{"formula": "Hf₂LaF₁₁", "sg": "Ibam", "xc": "ML-DFT (r2SCAN)", "remark": "without LO-TO splitting", "highest zone-center phonon [cm-1]": 651}
{"formula": "Mg₂CaBa₂O₅ (0 0 1)", "sg": "P1", "xc": "ML-DFT (r2SCAN)", "ionization potential [eV]": 3.55}
{"formula": "Ba₅As₂O₂", "sg": "Ima2", "xc": "ML-hybrid DFT (HSE06)", "electronic permittivity": 6.08}
{"formula": "ScZn deposited on Si(001)", "xc": "ML-r2SCAN with HSE06 band edges", "remark": "this method failed a lab check", "electron barrier [eV]": 0.09}